Estimates, from a fitted model

ML-estimated out-of-plane lattice constant [Å]
P4/nmm HfGeAsAu = 10.21
Sn$_{9}$Cl$_{2}$O$_{8}$F$_{16}$ (#148) = 12.83
ZnCu$_{0.3}$Pd$_{1.7}$ (#189) = 6.80
P63/mmc HfTaInC = 15.74
RbCdAs (#129) = 8.14
Sm$_{3}$Cd$_{4}$Ga$_{8}$ (#186) = 6.45
K$_{2}$HgBr$_{4}$ (#159) = 9.97
CuGe (#191) = 4.997
Ta$_{2}$VB$_{2}$ (#127) = 2.796
R-3 BaPdF6 = 7.73
Zn$_{3}$FeO$_{3}$F$_{3}$ (#176) = 7.78
SrAgSCl (#129) = 10.26
Yb$_{2}$Be$_{2}$SiO$_{7}$ (#113) = 5.20
I41/a Rh2Se9I6 = 10.94
P-3m1 Ba3Ta2Cd0.92Ni0.08O9 = 6.91
LiCdAs (#129) = 5.67
R-3m CsLuO2 = 19.70
PdB$_{2}$Pt$_{2}$C (#139) = 8.13
Ba$_{0.52}$Eu$_{0.48}$ZrO$_{3}$ (#140) = 10.29
Tl$_{2}$NaCoF$_{6}$ (#139) = 12.82
I4/mmm DyCo11Pd = 4.963
P4/nmm LaCuPO = 8.75
R-3m BaCl6Ti = 10.19
P4/mmm Nd2SmClO4 = 9.95
K$_{3}$RhO$_{3}$F (#167) = 12.15
RbNdTa$_{2}$O$_{7}$ (#123) = 16.80
Fe$_{1.02}$Te$_{0.49}$Se$_{0.51}$ (#129) = 7.20
Nd$_{2}$Zn$_{0.96}$Cu$_{0.04}$O$_{2}$Co$_{1.5}$Se$_{2}$ (#139) = 19.24